{"formula": "Sc3Co2Sn2Ge4Ir4", "sg": "Pbam", "xc": "ML-HSE06", "estimated E_gap [eV]": 0.00}
{"formula": "orthorhombic MgHfZr₂N₄", "sg": "Imma", "xc": "ML-HSE06", "estimated E_gap [eV]": 0.00}
{"formula": "monoclinic Ba₃MgSbTe₂H₃", "sg": "Cm", "xc": "ML-HSE06+D3", "estimated E_gap [eV]": 2.07}
{"formula": "monoclinic Rb₃NpPu₂Te₆", "sg": "C2/m", "xc": "ML-DD-r2SCANH with spin-orbit coupling", "estimated E_gap [eV]": 1.55}
{"formula": "hexagonal Ba₂AlGaTe₅", "sg": "P6̄", "xc": "ML-DD-RSH-CAM with spin-orbit coupling", "estimated E_gap [eV]": 1.46}
{"formula": "BaAgScTe3", "sg": "P21/m", "xc": "ML-HSE06", "estimated E_gap [eV]": 0.98}
{"formula": "hexagonal ZrTeSe", "sg": "P6₃mc", "xc": "ML-HSE06", "estimated E_gap [eV]": 0.14}
{"formula": "NaBiNi2Te2", "sg": "P4/mmm", "xc": "ML-HSE06", "estimated E_gap [eV]": 0.00}
{"formula": "monoclinic LiAgNi₄Al₂O₈", "sg": "P2₁", "xc": "ML-HSE06", "estimated E_gap [eV]": 3.21}
{"formula": "tetragonal LiCdCoF₆", "sg": "P4₂nm", "xc": "ML-HSE06", "estimated E_gap [eV]": 4.02}
{"formula": "hexagonal CaBe₈N₆", "sg": "P6̄", "xc": "ML-HSE06", "estimated E_gap [eV]": 3.60}
{"formula": "rhombohedral Al₉Ga₅GeTe₁₈O", "sg": "R3̄m", "xc": "ML-G0W0 with spin-orbit coupling", "estimated E_gap [eV]": 1.77}
{"formula": "Ga4AlPtGe2", "sg": "P-6m2", "xc": "ML-HSE06", "estimated E_gap [eV]": 0.00}
{"formula": "triclinic Sr₃CaGa₈(SeO₃)₁₆", "sg": "P1", "xc": "ML-HSE06", "estimated E_gap [eV]": 5.44}
{"formula": "cubic BeCr₂Te₄", "sg": "Fd3̄m", "xc": "ML-HSE06", "estimated E_gap [eV]": 0.33}
{"formula": "C10H6OS2", "sg": "P212121", "xc": "ML-HSE06", "estimated E_gap [eV]": 3.09}
{"formula": "Cd2Zr3Cl8", "sg": "C2/m", "xc": "ML-HSE06", "estimated E_gap [eV]": 1.05}
{"formula": "tetragonal PdTc₂O₈", "sg": "P4̄", "xc": "ML-HSE06", "estimated E_gap [eV]": 2.69}
{"formula": "orthorhombic PIn₈Ga₇Sb₁₆", "sg": "Fmm2", "xc": "ML-HSE06", "estimated E_gap [eV]": 0.41}
{"formula": "CuC6N2H4SCl", "sg": "Ima2", "xc": "ML-HSE06", "estimated E_gap [eV]": 1.71}
{"formula": "orthorhombic MgF₂O₄", "sg": "Cmcm", "xc": "ML-HSE06", "estimated E_gap [eV]": 3.16}
{"formula": "monoclinic Al₂CuO₄", "sg": "P2₁/c", "xc": "ML-HSE06", "estimated E_gap [eV]": 3.90}
{"formula": "monoclinic Si₈C₃F₂₂", "sg": "C2", "xc": "ML-HSE06", "estimated E_gap [eV]": 7.08}
{"formula": "tetragonal Ti₄ON₄", "sg": "P4/mmm", "xc": "ML-HSE06", "estimated E_gap [eV]": 0.00}